Approximate values from a learned model (not calculations)

With ML-r2SCAN+rVV10, we obtain for the (010) surface of UIr<sub>3</sub>S<sub>16</sub>I<sub>15</sub>Br<sub>5</sub> (#2) (from the bulk band edges) an ionization energy of 5.95 eV. With ML-r2SCAN, we obtain for Lu<sub>8</sub>Zr<sub>7</sub>N<sub>6</sub> (#166) a compression modulus of 113 GPa.